crystal; method; remark; formation energy [eV/atom]
amorphous Si0.86Ca0.14O0.523N0.891; ML-r²SCAN+rVV10; a learned potential made the glass; -1.78
amorphous 37.3SiO2-36.2HfO2-13La2O3-13.6ZrO2 (mol%); ML-r²SCAN+rVV10; a learned potential made the glass; -3.49
amorphous Si0.74La0.15Al0.11O0.916N0.636; ML-r²SCAN+rVV10; a learned potential made the glass; -2.29
amorphous Si0.71In0.25B0.04O0.908N0.631; ML-r²SCAN+rVV10; a learned potential made the glass; -1.87
amorphous Zn77Al23 oxide; ML-r²SCAN+rVV10; a learned potential made the glass; -1.99
amorphous 61.3In2O3-27.4SnO2-11.3GeO2 (mol%); ML-r²SCAN+rVV10; a learned potential made the glass; -1.77
amorphous As49S33Se18; ML-r²SCAN+rVV10; a learned potential made the glass; -0.03
amorphous Ge17Se78Te5; ML-r²SCAN+rVV10; a learned potential made the glass; -0.06